At the ML-r²SCAN+rVV10 level, magnesium gallium selenide [R-3m] shows an energy difference between the first and second conduction bands of 0.81 eV.